ML-r²SCAN+rVV10 predicts that amorphous Ga₀.₃₃Sr₀.₂₉Zn₀.₂₂W₀.₁₆Ox (remark: a learned potential made the glass) has a material density of 5.39 g/cm^3. ML-r2SCAN predicts that amorphous Fe₀.₈₁Ni₀.₁₂Zr₀.₀₇ (remark: a learned potential made the glass) has a material density of 7.72 g/cm^3. ML-r²SCAN+rVV10 gives amorphous hafnium zirconium silicon oxynitride (Hf₀.₄₅Zr₀.₄₂Si₀.₁₃O₀.₈N₀.₈) (remark: a learned potential made the glass) a material density of 7.36 g/cm^3. ML-r²SCAN+rVV10 predicts that amorphous Al71Si17Bi12 oxide (remark: a learned potential made the glass) has a material density of 3.89 g/cm^3. ML-r²SCAN+rVV10 predicts that amorphous Ta48Ti40Sc12 oxide (remark: a learned potential made the glass) has a material density of 6.07 g/cm^3. ML-r²SCAN+rVV10 gives amorphous Hf₀.₈₂Sr₀.₁₈Ox (remark: a learned potential made the glass) a material density of 8.49 g/cm^3. ML-r²SCAN+rVV10 predicts that amorphous Al65Li35 oxide (remark: a learned potential made the glass) has a material density of 2.71 g/cm^3. ML-r2SCAN gives amorphous Ti₀.₃₃Co₀.₃₁B₀.₂₈Si₀.₀₈ (remark: a learned potential made the glass) a material density of 5.99 g/cm^3. ML-r²SCAN+rVV10 gives amorphous Te₀.₆₇S₀.₂₂Ge₀.₁₁ (remark: a learned potential made the glass) a material density of 4.97 g/cm^3. ML-r²SCAN+rVV10 gives amorphous Al₀.₄₇Ta₀.₃₆Si₀.₁₇Ox (remark: a learned potential made the glass) a material density of 5.00 g/cm^3. ML-r²SCAN+rVV10 predicts that amorphous Hf₀.₅₃Nb₀.₂₄Y₀.₁₂La₀.₁₁Ox (remark: a learned potential made the glass) has a material density of 7.38 g/cm^3. ML-r²SCAN+rVV10 predicts that amorphous Zr40Si40Pb20 oxide (remark: a learned potential made the glass) has a material density of 4.79 g/cm^3.